# Surrogate-model predictions for real and hypothetical materials (not first-principles results)

We ran ML-DFT-r2SCAN on Nd2SBr2 (Immm) and found that its ΔHf is -2.1 eV/atom.
When the (01-11) surface of YMg2S3 (P-3m1) is calculated with ML-DFT-r2SCAN, the work function φ is 2.6 eV.